Estimates, from a fitted model

Columns: ML-estimated band gap [electronvolts]; ML-estimated Young's modulus E [GPa]
Pr2CdIrO6, 0.68 132
La0.74Al0.26H3, 2.90 96
AgGa0.4In0.6Te2, 1.11 42.5
MnSbI0.1Se2Br0.9, 1.52 37.1
K0.8Rb0.2Bi, 0.16 21.5
Bi0.03Sb1.97Te3, 0.23 47.1
NaYSe2, 3.23 65
AlPSeS3, 3.06 31.4
Cs2HfSe3O12, 4.72 42.8
Zn0.7Cd0.3O, 2.67 95
Na4Ge3Se14, 2.03 24.1
RbAg2SbSe2S, 1.81 24.1
NiGaS1.3Se0.7, 1.00 77
SmGaO3, 4.94 232
SrLaBrO2, 4.94 85
K2VAg0.94Cu0.06S4, 1.84 23.1
Pt0.776V0.194S2, 0.60 78
Na2Zn3O4, 3.19 92
Tm0.05Nd1.95Mo3O12, 3.64 74
Cs1.44Rb0.56CdCl4, 4.94 22.7
ordered Tl2Se0.5S2.5, 1.41 29.6
Ba2YGeP3, 0.97 74
K2In2.2AgBi0.8Se6, 1.43 35.5
Zr4CaPd3P6O27, 2.56 109
Li2.76Cs0.24GdB2O6, 6.27 102
SrYIO2, 4.86 73
Si2.76Sn0.24N4, 4.64 293
FeGaO0.05S6.95Tb3, 1.44 83
B0.5Tl0.5N, 2.27 82
Zn0.7Mg0.3SiAs2, 1.81 98
Mg1.07Ga0.485Al1.455O4, 7.05 272
TiCd3(SeCl3)2, 2.37 32.1